# Estimates from a network trained on simulations for possibly hypothetical materials (not calculations)

With ML-DFT (r2SCAN), we obtain for the (010) surface of Ga4Si14Ru6O45 (P2) an ionization energy of 6.24 eV.